Surrogate-model predictions

compound & symmetry & case & method & remark & (-2/-3) charge transition level above the VBM [eV] \\
\hline
monoclinic HfO$_2$ & P2$_1$/c & $\mathrm{Mn_{Hf}}$-$\mathrm{H_{i}}$ pair & ML-HSE06 & shallow levels aren't counted & 4.95 \\